Estimates from a network trained on simulations for real and hypothetical materials

[ML-r²SCAN] TiNbAu (P2_1/m): plasma frequency = 3.48 eV
[ML-r²SCAN] La12TaAs6 (Pm): plasma frequency = 1.28 eV
[ML-r²SCAN] NbNiPt6 (C2/m): plasma frequency = 3.38 eV
[ML-r²SCAN] Al4In2Ni3Pd6S6 (R-3m): plasma frequency = 2.49 eV
[ML-r²SCAN] Zr5Hg4 (P6_3/mcm): plasma frequency = 2.44 eV
[ML-r²SCAN] LaPdPtZn (R3m): plasma frequency = 4.37 eV
[ML-r²SCAN] Be3Al2Ag9SnMo (P2/c): plasma frequency = 4.19 eV
[ML-r²SCAN] Zn2Ga5Ge (Amm2): plasma frequency = 8.61 eV
[ML-r²SCAN+rVV10] BaCu2BiSb (P4/nmm): plasma frequency = 4.39 eV
[ML-r²SCAN] Co2Mn4As3 (Amm2): plasma frequency = 2.38 eV
[ML-r²SCAN] Mo11Ir (Immm): plasma frequency = 5.83 eV
[ML-r²SCAN] HfTaFe (I4mm): plasma frequency = 4.34 eV